Predictions of a model fitted to DFT for materials that may not exist (not first-principles results):

crystal  functional  remark  result
Ba0.5Pb0.5SnO3/Ca0.5Pb0.5SnO3 on LaAl0.5Ga0.5O3(001)  an ML model of a dielectric-dependent hybrid with spin–orbit coupling  this method failed a lab check  valence band discontinuity ΔEv (positive if higher in Ba0.5Pb0.5SnO3) -0.61 eV
junction between β-Ga1.75In0.25O3 and β-Ga1.5In0.5O3, (010) orientation, at the in-plane lattice constant of β-Al0.5Ga1.5O3  an ML model of a dielectric-dependent hybrid with spin–orbit coupling  this method failed a lab check  valence band discontinuity ΔEv (positive if higher in β-In0.25Ga1.75O3) -0.08 eV
junction between Sr0.5Pb0.5Zr0.75Ti0.25O3 and SrHfO3, (001) orientation, at the in-plane lattice constant of K0.5Na0.5TaO3  an ML model of a dielectric-dependent hybrid with spin–orbit coupling  this method failed a lab check  valence band discontinuity ΔEv (positive if higher in Sr0.5Pb0.5Zr0.75Ti0.25O3) 1.40 eV
junction between BiScO3 and SrSn0.25Hf0.75O3, (001) orientation, at the in-plane lattice constant of KNbO3  an ML model of a dielectric-dependent hybrid with spin–orbit coupling  this method failed a lab check  valence band discontinuity ΔEv (positive if higher in BiScO3) 1.39 eV
junction between PbTi0.75Zr0.25O3 and SrTi0.25Sn0.75O3, (001) orientation, at the in-plane lattice constant of PbSnO3  an ML model of a dielectric-dependent hybrid with spin–orbit coupling  this method failed a lab check  valence band discontinuity ΔEv (positive if higher in PbZr0.25Ti0.75O3) 1.34 eV
junction between β-In0.5Al0.5GaO3 and β-Al1.25In0.5Ga0.25O3, (−201) orientation, at the in-plane lattice constant of β-AlIn0.25Ga0.75O3  an ML model of a dielectric-dependent hybrid with spin–orbit coupling  this method failed a lab check  valence band discontinuity ΔEv (positive if higher in β-Al0.5In0.5GaO3) 0.32 eV
β-Al1.5Ga0.5O3/β-AlIn0.5Ga0.5O3 on β-Al1.25In0.25Ga0.5O3(−201)  an ML model of a dielectric-dependent hybrid with spin–orbit coupling  this method failed a lab check  valence band discontinuity ΔEv (positive if higher in β-Al1.5Ga0.5O3) -0.66 eV
junction between SrTi0.5Zr0.5O3 and LaScO3, (001) orientation, at the in-plane lattice constant of SrTiO3  an ML model of a dielectric-dependent hybrid with spin–orbit coupling  this method failed a lab check  valence band discontinuity ΔEv (positive if higher in SrZr0.5Ti0.5O3) -0.24 eV
junction between Ca0.5Sr0.5SnO3 and BaGe0.25Zr0.75O3, (001) orientation, at the in-plane lattice constant of LaScO3  an ML model of a dielectric-dependent hybrid with spin–orbit coupling  this method failed a lab check  valence band discontinuity ΔEv (positive if higher in Sr0.5Ca0.5SnO3) -0.34 eV
β-Ga2O3/β-Al1.5Ga0.5O3 on β-Ga2O3(001)  an ML model of a dielectric-dependent hybrid with spin–orbit coupling  this method failed a lab check  valence band discontinuity ΔEv (positive if higher in β-Ga2O3) 0.28 eV
junction between PbTiO3 and LaScO3, (001) orientation, at the in-plane lattice constant of YInO3  an ML model of a dielectric-dependent hybrid with spin–orbit coupling  this method failed a lab check  valence band discontinuity ΔEv (positive if higher in PbTiO3) 1.08 eV
KNbO3/KTa0.5Sb0.5O3 on LaScO3(001)  an ML model of a dielectric-dependent hybrid with spin–orbit coupling  this method failed a lab check  valence band discontinuity ΔEv (positive if higher in KNbO3) 0.51 eV
junction between β-In0.5Al1.5O3 and β-Al1.25In0.5Ga0.25O3, (−201) orientation, at the in-plane lattice constant of β-Al0.5In0.5GaO3  an ML model of a dielectric-dependent hybrid with spin–orbit coupling  this method failed a lab check  valence band discontinuity ΔEv (positive if higher in β-Al1.5In0.5O3) -0.13 eV
junction between β-Ga1.25Al0.75O3 and β-Al1.25In0.25Ga0.5O3, (010) orientation, at the in-plane lattice constant of β-Al0.5In0.25Ga1.25O3  an ML model of a dielectric-dependent hybrid with spin–orbit coupling  this method failed a lab check  valence band discontinuity ΔEv (positive if higher in β-Al0.75Ga1.25O3) 0.17 eV
junction between β-In0.5Al1.5O3 and β-Ga1.75In0.25O3, (010) orientation, at the in-plane lattice constant of β-Al0.5Ga1.5O3  an ML model of a dielectric-dependent hybrid with spin–orbit coupling  this method failed a lab check  valence band discontinuity ΔEv (positive if higher in β-Al1.5In0.5O3) -0.19 eV
junction between Bi0.5Y0.5InO3 and PbTiO3, (001) orientation, at the in-plane lattice constant of SrZr0.75Ti0.25O3  an ML model of a dielectric-dependent hybrid with spin–orbit coupling  this method failed a lab check  valence band discontinuity ΔEv (positive if higher in Y0.5Bi0.5InO3) -0.30 eV